Estimated by a model fitted to DFT

Sr<sub>2</sub>Si(100) covered by AlN(11-20) by surrogate r2SCAN+rVV10 -> interfacial work of separation 0.95 J m⁻²
TmN(100) covered by In<sub>2</sub>Ge<sub>2</sub>O<sub>7</sub>(010) by surrogate r2SCAN+rVV10 -> interfacial work of separation 1.65 J m⁻²
RuGa<sub>2</sub>(111) covered by MgH<sub>2</sub>(100) by surrogate r2SCAN+rVV10 -> interfacial work of separation 1.23 J m⁻²
TiC(100) covered by ZrSi<sub>2</sub>(021) by surrogate r2SCAN+rVV10 -> interfacial work of separation 2.44 J m⁻²
CuAu(101) on a V-terminated SrVO<sub>3</sub>(001) substrate by surrogate r2SCAN+rVV10 (remark: this method has passed no lab check, and failed one on pairs that react) -> interfacial work of separation 1.16 J m⁻²
Cmcm InPO4(011) on Cmcm Ta3N5(110) by surrogate r2SCAN+rVV10 -> interfacial work of separation 1.36 J m⁻²
Co<sub>2</sub>FeSi(111) covered by Pt<sub>6</sub>Si<sub>5</sub>(001) by surrogate r2SCAN+rVV10 -> interfacial work of separation 4.18 J m⁻²
Zn<sub>2</sub>SnO<sub>4</sub>(100) [spinel (110)] covered by NbGa<sub>3</sub>(112) by surrogate r2SCAN+rVV10 (remark: this method failed a lab check: work of separation) -> interfacial work of separation 1.61 J m⁻²
Pnma Sr2Sn(001) on Fm-3m KCl(100) by surrogate r2SCAN+rVV10 -> interfacial work of separation 0.34 J m⁻²
Cu3Au(111) on ReO3(110) (rhenium trioxide structure) by surrogate r2SCAN+rVV10 (remark: this method has passed no lab check, and failed one on pairs that react) -> interfacial work of separation 0.84 J m⁻²
Al(111) on a LiCl(001) substrate by surrogate r2SCAN+rVV10 (remark: this method failed a lab check: a work of adhesion's change between two substrates) -> interfacial work of separation 0.25 J m⁻²
V<sub>3</sub>S(110) covered by TaNi<sub>2</sub>(001) by surrogate r2SCAN+rVV10 -> interfacial work of separation 4.42 J m⁻²
I4/mcm CuAl2(110) on P-3m1 BaMg2P2(0001) by surrogate r2SCAN+rVV10 (remark: this method failed a lab check: work of separation) -> interfacial work of separation 1.15 J m⁻²
InSb(100) covered by PtTe(0001) by surrogate r2SCAN+rVV10 (remark: this method failed a lab check: work of separation) -> interfacial work of separation 0.43 J m⁻²
Hf(0001) on a SrHfO<sub>3</sub>(001) substrate by surrogate r2SCAN+rVV10 (remark: this method failed a lab check: a work of adhesion's change between two substrates) -> interfacial work of separation 2.18 J m⁻²
Sr<sub>2</sub>NBr(10-14) covered by CuAl<sub>2</sub>(101) by surrogate r2SCAN+rVV10 (remark: this method failed a lab check: work of separation) -> interfacial work of separation 1.34 J m⁻²
Cr<sub>2</sub>AlC(0001) covered by Nb<sub>3</sub>Pt(110) by surrogate r2SCAN+rVV10 -> interfacial work of separation 4.77 J m⁻²
Fd-3m LaRh2(100) on Fm-3m Cu(110) by surrogate r2SCAN+rVV10 -> interfacial work of separation 2.75 J m⁻²
V<sub>3</sub>Si(110) covered by Ag(110) by surrogate r2SCAN+rVV10 -> interfacial work of separation 3 J m⁻²
Imm2 Cu2GeTe3(010) on F-43m CdSe(100) by surrogate r2SCAN+rVV10 (remark: this method failed a lab check: work of separation) -> interfacial work of separation 0.38 J m⁻²
KSnAs(10-10) covered by TmAu(111) by surrogate r2SCAN+rVV10 (remark: this method failed a lab check: work of separation) -> interfacial work of separation 1.51 J m⁻²
Sc(0001) on a MoB(112) substrate by surrogate r2SCAN+rVV10 (remark: this method has passed no lab check, and failed one on pairs that react) -> interfacial work of separation 4 J m⁻²
MnPd(101) covered by Pt(110) by surrogate r2SCAN+rVV10 -> interfacial work of separation 4.93 J m⁻²
P21/c LaVO4(001) on C2/c LuNbO4(010) by surrogate r2SCAN+rVV10 -> interfacial work of separation 1.28 J m⁻²